Estimated by a model fitted to DFT

{"formula": "TiW(111) [bcc (111)] on top of potassium sulfide (111)", "xc": "ML-r2SCAN+rVV10", "remark": "this method failed a lab check: work of separation", "work of separation [J/m²]": 0.8}
{"formula": "Nb3Se4(10-10) on top of titanium monoselenide (10-10)", "xc": "ML-r2SCAN+rVV10", "work of separation [J/m²]": 1.07}
{"formula": "platinum silicide (100) on top of CuAu3(100)", "xc": "ML-r2SCAN+rVV10", "work of separation [J/m²]": 2.85}
{"formula": "Ag(001) on SrMoO4(112) (scheelite structure)", "xc": "ML-r2SCAN+rVV10", "remark": "this method failed a lab check: a work of adhesion's change between two substrates", "work of separation [J/m²]": 0.62}